## PdSb2(100) [Pa-3]/Zn2SiO4(11-20) [R-3]
ML-r²SCAN+rVV10 with HSE06 band edges results
remark: this method failed a lab check
E_c − E_F at the interface: 1.8 eV

## bcc Mo, isolated Al solute atom
ML-DFT (r2SCAN) results
solution energy relative to the elemental solute: -0.7 eV

## P63/mmc Os(0001) on Cmc21 Mg2PN3(100)
ML-r²SCAN+rVV10 results
remark: this method failed a lab check
ideal work of separation: 1.7 J m⁻²

## Be impurity in HCP Co at T = 550 K
ML-DFT (r2SCAN) results
grain-boundary segregation free energy ΔG_seg: -0.3 eV

## TiAl2–AlP(001) interface
ML-r²SCAN with HSE06 band edges results
remark: this method failed a lab check
E_c − E_F at the interface: 0.5 eV

## amorphous PYO4 on 4H-SiC
ML-r²SCAN with hybrid band edges results
remark: a learned potential made the glass; this method failed a lab check
conduction band discontinuity (insulator relative to the semiconductor): 2.6 eV

## film of CuPd(110) on MgTiO3(10−14)
ML-r²SCAN+rVV10 with HSE06 band edges results
E_c − E_F at the interface: 1.5 eV

## TaScO4 in P2/c, hydrogen interstitial defect
an ML model of the study of a defect (r²SCAN, against HSE06's band edges) results
remark: further charges may be stable
defect formation energy E_f (E_F at midgap, most favorable chemical potentials): 0.5 eV

## Si0.65La0.16Sc0.15Ta0.04O1.01N0.57 glass
ML-DFT (r2SCAN) results
remark: a learned potential made the glass
predicted gap with tail states: 3.1 eV

## MgSe0.125Te0.875/InSb on CdTe(001)
ML-HSE06 + spin-orbit coupling results
remark: this method failed a lab check
hole barrier from the first layer into the second layer: -1.4 eV

## Nb10Hf9Ca3C6N10 in R-3m
ML-DFT (LDA) results
predicted E_g: 0.0 eV

## SnGaLiSe4 in I-4
ML-DFT (r2SCAN) results
ε_elec from r2SCAN: 6.1

## Ni3Sn4(100) [C2/m]/CdZnTe2(001) [P-4m2] [zincblende (100)], fit 4
ML-r²SCAN+rVV10 with HSE06 band edges results
remark: this method failed a lab check
E_c − E_F at the interface: 0.8 eV

## BaSr7Ta32O88 in P312, Ba vacancy
ML-r²SCAN with HSE06 band edges results
remark: further charges may be stable
(+1/0) thermodynamic transition level above the valence band edge: 1.0 eV

## RaHf(PO4)2 in C2/m
ML-DFT (r2SCAN) results
hole effective mass: 4 m₀

## Cd5Bi3O12 in P-62m, (21-30) surface plane
ML-DFT (PBEsol) results
workfunction: 5.4 eV

## SrMnSi2O6 in C2/c
ML-hybrid DFT (HSE06) results
predicted E_g: 4.6 eV

## film of Pb(111) on BaO-terminated BaTiO3(001)
ML-r²SCAN+rVV10 with HSE06 band edges results
E_c − E_F at the interface: 1.9 eV

## AlO2H in C2/m
ML-DFT (r2SCAN) results
remark: without LO-TO splitting
highest optical phonon frequency at Γ: 3353 cm-1

## Fm-3m NaCl(100) on C2221 BaNb2O6(021)
ML-r²SCAN+rVV10 with HSE06 band edges results
hole barrier from the film into the substrate: 0.0 eV

## Ti5Sn3 on 3C-SiC(001)
ML-r²SCAN with HSE06 band edges results
remark: this method failed a lab check
E_c − E_F at the interface: 0.3 eV

## ZrO2–Y2O3 glass (83 mol% ZrO2, 17 mol% Y2O3)
ML-r²SCAN+rVV10 results
remark: a learned potential made the glass
elastic modulus: 133 GPa

## double-layer CrCuP2Se6
ML-r²SCAN+rVV10 results
remark: this method failed a lab check
W_sep: 0.27 J m⁻²

## amorphous Pt89Al6B5 oxide
ML-r²SCAN+rVV10 results
remark: a learned potential made the glass
material density: 7.5 g/cc